1. a-SiO2/a-HfO2 interface with CuO_x interlayer (Cu dose 10.9×10¹⁴ cm⁻²): ML-r2SCAN (remark: a learned potential made the glass; this method failed a lab check; the HfO2 is largely crystalline) threshold shift -0.500 V
2. amorphous SiO2/HfO2 with an oxide layer of 75% Th and 25% Be: ML-r2SCAN (remark: a learned potential made the glass; this method failed a lab check; the HfO2 is largely crystalline) threshold shift -0.318 V
3. stack with a mixed oxide of aluminum (50%) and phosphorus (50%) between amorphous SiO2 and amorphous HfO2: ML-r2SCAN (remark: a learned potential made the glass; this method failed a lab check; the HfO2 is largely crystalline) threshold shift -0.103 V
4. amorphous SiO2/HfO2 with an oxide layer of 50% Ga and 50% Gd, at 10.9×10¹⁴ cations/cm²: ML-r2SCAN (remark: a learned potential made the glass; this method failed a lab check; the HfO2 is largely crystalline) threshold shift -0.207 V
5. stack with a mixed oxide of titanium (75%) and lanthanum (25%) between amorphous SiO2 and amorphous HfO2: ML-r2SCAN (remark: a learned potential made the glass; this method failed a lab check; the HfO2 is largely crystalline) threshold shift -0.219 V
6. stack with a mixed oxide of dysprosium (50%) and uranium (50%) between amorphous SiO2 and amorphous HfO2: ML-r2SCAN (remark: a learned potential made the glass; this method failed a lab check; the HfO2 is largely crystalline) threshold shift -0.189 V
7. a-SiO2/a-HfO2 interface with PO_x interlayer (P dose 3.6×10¹⁴ cm⁻²): ML-r2SCAN (remark: a learned potential made the glass; this method failed a lab check; the HfO2 is largely crystalline) threshold shift -0.478 V
8. stack with a mixed oxide of calcium (75%) and indium (25%) between amorphous SiO2 and amorphous HfO2: ML-r2SCAN (remark: a learned potential made the glass; this method failed a lab check; the HfO2 is largely crystalline) threshold shift -0.733 V
9. stack with a mixed oxide of phosphorus (75%) and scandium (25%) between amorphous SiO2 and amorphous HfO2: ML-r2SCAN (remark: a learned potential made the glass; this method failed a lab check; the HfO2 is largely crystalline) threshold shift -0.395 V
10. a-SiO2/a-HfO2 interface with InO_x interlayer (In dose 3.6×10¹⁴ cm⁻²): ML-r2SCAN (remark: a learned potential made the glass; this method failed a lab check; the HfO2 is largely crystalline) threshold shift -0.168 V
11. amorphous SiO2/HfO2 with an oxide layer of 50% Tb and 50% Ti: ML-r2SCAN (remark: a learned potential made the glass; this method failed a lab check; the HfO2 is largely crystalline) threshold shift -0.205 V
12. stack with a mixed oxide of gallium (75%) and niobium (25%) between amorphous SiO2 and amorphous HfO2: ML-r2SCAN (remark: a learned potential made the glass; this method failed a lab check; the HfO2 is largely crystalline) threshold shift 0.091 V
13. amorphous SiO2/HfO2 stack with an oxide layer whose cations are 50% lanthanum and 50% vanadium at a combined areal density of 10.9×10¹⁴ cm⁻²: ML-r2SCAN (remark: a learned potential made the glass; this method failed a lab check; the HfO2 is largely crystalline) threshold shift -0.386 V
14. stack with a mixed oxide of aluminum (75%) and strontium (25%) between amorphous SiO2 and amorphous HfO2: ML-r2SCAN (remark: a learned potential made the glass; this method failed a lab check; the HfO2 is largely crystalline) threshold shift -0.286 V
15. amorphous SiO2/HfO2 with an oxide layer of 75% Tb and 25% Ti: ML-r2SCAN (remark: a learned potential made the glass; this method failed a lab check; the HfO2 is largely crystalline) threshold shift -0.299 V
16. stack with a mixed oxide of beryllium (50%) and promethium (50%) between amorphous SiO2 and amorphous HfO2: ML-r2SCAN (remark: a learned potential made the glass; this method failed a lab check; the HfO2 is largely crystalline) threshold shift -0.291 V
17. stack with a mixed oxide of gallium (50%) and lithium (50%) between amorphous SiO2 and amorphous HfO2: ML-r2SCAN (remark: a learned potential made the glass; this method failed a lab check; the HfO2 is largely crystalline) threshold shift -0.529 V
18. amorphous SiO2/HfO2 with an oxide layer of 75% Ra and 25% Ti: ML-r2SCAN (remark: a learned potential made the glass; this method failed a lab check; the HfO2 is largely crystalline) threshold shift -0.930 V
19. a-SiO2/a-HfO2 interface with GaO_x interlayer (Ga dose 10.9×10¹⁴ cm⁻²): ML-r2SCAN (remark: a learned potential made the glass; this method failed a lab check; the HfO2 is largely crystalline) threshold shift 0.134 V
20. stack with a mixed oxide of zirconium (75%) and scandium (25%) between amorphous SiO2 and amorphous HfO2: ML-r2SCAN (remark: a learned potential made the glass; this method failed a lab check; the HfO2 is largely crystalline) threshold shift -0.087 V
21. stack with a mixed oxide of neodymium (75%) and uranium (25%) between amorphous SiO2 and amorphous HfO2: ML-r2SCAN (remark: a learned potential made the glass; this method failed a lab check; the HfO2 is largely crystalline) threshold shift -0.382 V
22. stack with a mixed oxide of aluminum (75%) and vanadium (25%) between amorphous SiO2 and amorphous HfO2: ML-r2SCAN (remark: a learned potential made the glass; this method failed a lab check; the HfO2 is largely crystalline) threshold shift 0.123 V
23. amorphous SiO2/HfO2 with an oxide layer of 50% Mo and 50% Na: ML-r2SCAN (remark: a learned potential made the glass; this method failed a lab check; the HfO2 is largely crystalline) threshold shift -1.093 V
24. stack with a mixed oxide of tellurium (75%) and lutetium (25%) between amorphous SiO2 and amorphous HfO2: ML-r2SCAN (remark: a learned potential made the glass; this method failed a lab check; the HfO2 is largely crystalline) threshold shift -0.676 V
25. amorphous SiO2/HfO2 with an oxide layer of 75% Al and 25% Ag: ML-r2SCAN (remark: a learned potential made the glass; this method failed a lab check; the HfO2 is largely crystalline) threshold shift -0.351 V
26. stack with a mixed oxide of neodymium (75%) and tellurium (25%) between amorphous SiO2 and amorphous HfO2: ML-r2SCAN (remark: a learned potential made the glass; this method failed a lab check; the HfO2 is largely crystalline) threshold shift -0.552 V
27. amorphous SiO2/HfO2 with an oxide layer of 50% W and 50% Sc, at 10.9×10¹⁴ cations/cm²: ML-r2SCAN (remark: a learned potential made the glass; this method failed a lab check; the HfO2 is largely crystalline) threshold shift -0.132 V
28. stack with a mixed oxide of samarium (75%) and boron (25%) between amorphous SiO2 and amorphous HfO2: ML-r2SCAN (remark: a learned potential made the glass; this method failed a lab check; the HfO2 is largely crystalline) threshold shift -0.404 V
29. amorphous SiO2/HfO2 with a dipole layer of B oxide: ML-r2SCAN (remark: a learned potential made the glass; this method failed a lab check; the HfO2 is largely crystalline) threshold shift -0.140 V
30. amorphous SiO2/HfO2 stack with an oxide layer whose cations are 50% aluminum and 50% vanadium at a combined areal density of 3.6×10¹⁴ cm⁻²: ML-r2SCAN (remark: a learned potential made the glass; this method failed a lab check; the HfO2 is largely crystalline) threshold shift 0.029 V
31. stack with a mixed oxide of magnesium (50%) and scandium (50%) between amorphous SiO2 and amorphous HfO2: ML-r2SCAN (remark: a learned potential made the glass; this method failed a lab check; the HfO2 is largely crystalline) threshold shift -0.256 V
32. stack with a mixed oxide of carbon (75%) and tantalum (25%) between amorphous SiO2 and amorphous HfO2: ML-r2SCAN (remark: a learned potential made the glass; this method failed a lab check; the HfO2 is largely crystalline) threshold shift -0.512 V